Predictions of a model fitted to DFT (not calculations):

* Ti₅Si₄(100) [P4₁2₁2] on Cu₂HgSiS₄(010) [Pmn2₁]: ML-r²SCAN+rVV10 with HSE06 band edges (remark: this method failed a lab check) Schottky barrier to the conduction band 0.71 eV
* Ga(010) on Ta-ended Ta2N(0001) (ε-Fe2N structure): ML-r²SCAN+rVV10 (remark: this method failed a lab check) reversible work per unit area to separate the interface into two free surfaces 3.89 J/m2
* LaRhSi (P2₁/c), (111̄) surface: an ML model of the study of adsorption in HSE06+D4 (starting from r²SCAN's structures) energy of adsorption of nitrogen from D4-corrected HSE06 -1.38 eV
* Ga2Se3 (Cmc21), interstitial Ga: ML-HSE06 (remark: further charges may be stable) donor level (+/0) above Ev 2.04 eV